Estimates for ideal, clean interfaces

Imma BaAg2(011) on Fm-3m Al(111); ML-estimated r2SCAN+rVV10; work of separation: 1.33 J/m²
Ag (111) on top of LaN (100); ML-estimated r2SCAN+rVV10 (remark: this method failed a lab check: work of separation); work of separation: 1.05 J/m²
Pa (110) on top of TaN (11-20) (P-62m); ML-estimated r2SCAN+rVV10; work of separation: 4.47 J/m²
V₈N (100) on top of PdCoO₂ (01-12); ML-estimated r2SCAN+rVV10; work of separation: 4.37 J/m²
Ti₃AlN (100) on top of Bi₂GeO₅ (100); ML-estimated r2SCAN+rVV10 (remark: this method failed a lab check: work of separation); work of separation: 3.33 J/m²
I-42d CuGaS2(101) on P42/mnm SnO2(100); ML-estimated r2SCAN+rVV10; work of separation: 1.11 J/m²
TaB (111) on top of PtCoO₂ (01-12); ML-estimated r2SCAN+rVV10; work of separation: 3.28 J/m²
In (110) on top of SiO₂ (001) (P4₁2₁2); ML-estimated r2SCAN+rVV10 (remark: this method failed a lab check: work of separation); work of separation: 1.18 J/m²
HgF₂ (100) on top of KN₃ (112); ML-estimated r2SCAN+rVV10; work of separation: 0.74 J/m²
SrMg (100) on top of NaBr (100); ML-estimated r2SCAN+rVV10 (remark: this method failed a lab check: work of separation); work of separation: 0.43 J/m²
LuPd (110) on top of CaF₂ (110); ML-estimated r2SCAN+rVV10 (remark: this method failed a lab check: work of separation); work of separation: 1.07 J/m²
NbAu₂ (11-20) on top of Li₂Te (111); ML-estimated r2SCAN+rVV10 (remark: this method failed a lab check: work of separation); work of separation: 1.06 J/m²